Surrogate-model predictions for known or invented materials (not simulated directly)

* Sn₃Ga₃Ta₁₀ [Fmm2]: ML-DFT-r2SCAN dielectric loss factor ε″ at 633 nm wavelength 22.5
* Hf6Os5Ga [Cmmm]: ML-DFT-r2SCAN dielectric loss factor ε″ at 633 nm wavelength 24.0
* Ta6O7F10 [Amm2]: ML-DFT-r2SCAN dielectric loss factor ε″ at 633 nm wavelength 1.1
* Ir₄TaSr₂Ge₃ [P4̄m2]: ML-DFT-r2SCAN dielectric loss factor ε″ at 633 nm wavelength 15.1
* HfTa3Ga2 [Fmm2]: ML-DFT-r2SCAN dielectric loss factor ε″ at 633 nm wavelength 21.0
* AgCa₃Si₃ [C2/m]: ML-DFT-r2SCAN dielectric loss factor ε″ at 633 nm wavelength 12.1
* WGaGe [F4̄3m]: ML-DFT-r2SCAN dielectric loss factor ε″ at 633 nm wavelength 16.5
* CoTi₅ [C2/m]: ML-DFT-r2SCAN dielectric loss factor ε″ at 633 nm wavelength 22.9
* SnTi2N4 [Cmcm]: ML-DFT-r2SCAN dielectric loss factor ε″ at 633 nm wavelength 9.6
* SnPt₄La [F4̄3m]: ML-DFT-r2SCAN dielectric loss factor ε″ at 633 nm wavelength 24.8
* In₃Ag₇ [C2/m]: ML-DFT-r2SCAN dielectric loss factor ε″ at 633 nm wavelength 13.2
* Ca2Fe3Ga [Cm]: ML-DFT-r2SCAN dielectric loss factor ε″ at 633 nm wavelength 17.3
* Rh₂In₂Sc₂Mg [C2/m]: ML-DFT-r2SCAN dielectric loss factor ε″ at 633 nm wavelength 17.3
* Al₆ZnAg₁₂ [R3̄]: ML-DFT-r2SCAN dielectric loss factor ε″ at 633 nm wavelength 17.3
* Pd₅Cu₅Ga₄Zn₄Ca₄ [Pnc2]: ML-DFT-r2SCAN dielectric loss factor ε″ at 633 nm wavelength 12.8
* V₈C₃N₂ [C2/m]: ML-DFT-r2SCAN dielectric loss factor ε″ at 633 nm wavelength 25.9
* Y10HfTi7Ga40 [Cm]: ML-DFT-r2SCAN dielectric loss factor ε″ at 633 nm wavelength 27.5
* Ba₁₂AsP₃ [R3̄]: ML-r²SCAN+rVV10 dielectric loss factor ε″ at 633 nm wavelength 5.7
* GaCu7SiNi6Pt [Immm]: ML-DFT-r2SCAN dielectric loss factor ε″ at 633 nm wavelength 18.5
* AuTiW₂N [P4/mmm]: ML-DFT-r2SCAN dielectric loss factor ε″ at 633 nm wavelength 25.2
* Mg2NiGa7 [P-4m2]: ML-DFT-r2SCAN dielectric loss factor ε″ at 633 nm wavelength 36.7
* Ga₂PdCa₅ [Pbam]: ML-DFT-r2SCAN dielectric loss factor ε″ at 633 nm wavelength 13.3
* PtNb₉As₇ [P6̄]: ML-DFT-r2SCAN dielectric loss factor ε″ at 633 nm wavelength 21.9
* Cu₃La₂Sb₄ [Ibam]: ML-DFT-r2SCAN dielectric loss factor ε″ at 633 nm wavelength 20.8